1. NiAl (110)/MoS<sub>2</sub> monolayer junction: ML-r²SCAN+rVV10 energy per unit area to separate the interface into unrelaxed slabs 0.8 J/m^2
2. Ag (100)/SnS<sub>2</sub> monolayer junction: ML-r²SCAN+rVV10 energy per unit area to separate the interface into unrelaxed slabs 0.9 J/m^2
3. Rh (100)/WS<sub>2</sub> monolayer junction: ML-r²SCAN+rVV10 energy per unit area to separate the interface into unrelaxed slabs 1.7 J/m^2
4. HfSiS/PdS<sub>2</sub> monolayer junction: ML-r²SCAN+rVV10 energy per unit area to separate the interface into unrelaxed slabs 0.3 J/m^2